Machine-learning estimates for materials that may not exist (not first-principles results):

ML-r2SCAN meta-GGA gives the (118) surface of HfCuSiAs (P4/nmm) an adsorption energy of O by r2SCAN of -1.77 eV.
an ML model of the study of adsorption in HSE06 (starting from r²SCAN's structures) predicts that the SrMg₂O₃(130) surface (#71) has an adsorption energy of H by HSE06 of 1.00 eV.
ML-r2SCAN meta-GGA predicts that the Cd₂Au₂Cs(001) surface (#139) has an adsorption energy of CO by r2SCAN of -0.37 eV.
an ML model of the study of adsorption in HSE06+D4 (starting from r²SCAN+rVV10's structures) gives the CuPt₂B(001) surface (#62) an adsorption energy of CO by HSE06+D4 of -1.44 eV.
an ML model of the study of adsorption in HSE06 (starting from r²SCAN+rVV10's structures) gives the (001) surface of BaLu2O4 (Pnma) an adsorption energy of H by HSE06 of 0.54 eV.
an ML model of the study of adsorption in HSE06 (starting from r²SCAN's structures) predicts that the Al₂Au₇Cu(103) surface (#139) has an adsorption energy of O by HSE06 of 0.12 eV.
an ML model of the study of adsorption in HSE06 (starting from r²SCAN's structures) gives the AlInTe₃(13-1) surface (#9) an adsorption energy of CH3 by HSE06 of 0.78 eV.
ML-RPBE gives the Rh₇Zr₃Si₄(11-1) surface (#12) an adsorption energy of OH by RPBE of -1.38 eV.
ML-r2SCAN meta-GGA predicts that the PtSr₆(100) surface (#62) has an adsorption energy of H by r2SCAN of -0.78 eV.
ML-RPBE predicts that the In₅Se₈(11-1) surface (#12) has an adsorption energy of CO by RPBE of -0.28 eV.
ML-RPBE predicts that the PtLa₃Ge₂(101) surface (#62) has an adsorption energy of N by RPBE of -1.74 eV.
ML-r2SCAN meta-GGA predicts that the Zr₃NTe₂(01-12) surface (#166) has an adsorption energy of OH by r2SCAN of -1.96 eV.
an ML model of the study of adsorption in HSE06+D4 (starting from r²SCAN+rVV10's structures) predicts that the (010) surface of ZnGeAs2 (Pna21) has an adsorption energy of O by HSE06+D4 of 1.25 eV.
ML-r2SCAN meta-GGA predicts that the Pt₂Nb(102) surface (#62) has an adsorption energy of N by r2SCAN of -1.13 eV.
ML-r2SCAN meta-GGA gives the (10-10) surface of Zr3VGe2N2 (P3m1) an adsorption energy of F by r2SCAN of -2.20 eV.
ML-RPBE gives the (01-12) facet of PtGe (platinum monogermanide) (#155) an adsorption energy of CO by RPBE of -0.60 eV.
an ML model of the study of adsorption in HSE06 (starting from r²SCAN's structures) gives the Ga₂₀Na₉N₃₀(100) surface (#5) an adsorption energy of Cl by HSE06 of -1.14 eV.
ML-RPBE gives the Ta₉Zr₄C₁₁(010) surface (#7) an adsorption energy of H by RPBE of -0.69 eV.
ML-r2SCAN meta-GGA gives the SbIr₂Al₈(123) surface (#71) an adsorption energy of O by r2SCAN of -2.00 eV.
ML-r2SCAN meta-GGA gives the (310) surface of ErVO4 (I41/a) an adsorption energy of C by r2SCAN of 4.20 eV.
ML-RPBE predicts that the SnRu(0001) surface (#194) has an adsorption energy of CO by RPBE of -1.86 eV.
an ML model of the study of adsorption in HSE06+D4 (starting from r²SCAN's structures) predicts that the (110) facet of ZnFe₂O₄ (zinc ferrite) (#74) has an adsorption energy of CO by HSE06+D4 of -0.88 eV.
an ML model of the study of adsorption in HSE06+D4 (starting from r²SCAN's structures) predicts that the (112) surface of TiNi2B2 (I4/mmm) has an adsorption energy of O by HSE06+D4 of -1.50 eV.
an ML model of the study of adsorption in HSE06+D4 (starting from r²SCAN's structures) gives the LiYGe(101) surface (#62) an adsorption energy of CO by HSE06+D4 of -1.73 eV.